Estimates for ideal, clean interfaces

At the ML-r2SCAN+rVV10 level, α-V3S(110) on cubic TiC(100) shows an interface separation energy of 4.04 J/m². At the ML-r2SCAN+rVV10 level, tetragonal MnPd(110) on trigonal CaMg2N2(0001) (remark: this method failed a lab check: work of separation) shows an interface separation energy of 1.53 J/m². At the ML-r2SCAN+rVV10 level, fcc Al(111) on B2 ErMg(111) shows an interface separation energy of 2.33 J/m². At the ML-r2SCAN+rVV10 level, orthorhombic Sc2Te3(001) on orthorhombic BiInO3(010) shows an interface separation energy of 1.35 J/m². At the ML-r2SCAN+rVV10 level, monoclinic ZrTe3(001) on cubic SrTl(111) shows an interface separation energy of 1.15 J/m². At the ML-r2SCAN+rVV10 level, C15 MgCu2(100) on hexagonal C(0001) shows an interface separation energy of 0.56 J/m². According to ML-r2SCAN+rVV10, the MgF2(100)–Co(0001) interface (remark: this method failed a lab check: a work of adhesion's change between two substrates) has a work of interfacial separation per unit area of 0.37 J/m². According to ML-r2SCAN+rVV10, hexagonal Zr(0001) on cubic BaS(100) (remark: this method failed a lab check: work of separation) has an interface separation energy of 1.18 J/m². According to ML-r2SCAN+rVV10, rhombohedral PrAlO3(11-20) on rhombohedral BiAlO3(11-20) has an interface separation energy of 3.66 J/m². At the ML-r2SCAN+rVV10 level, trigonal SiO2(10-10) on cubic Ar(110) shows an interface separation energy of 0.15 J/m². According to ML-r2SCAN+rVV10, hexagonal NbSi2(0001) on orthorhombic Si2CN4(100) (remark: this method failed a lab check: work of separation) has an interface separation energy of 1.74 J/m². At the ML-r2SCAN+rVV10 level, P21/m MoTe2(001) on Fm-3m Au(110) shows an interface separation energy of 1 J/m².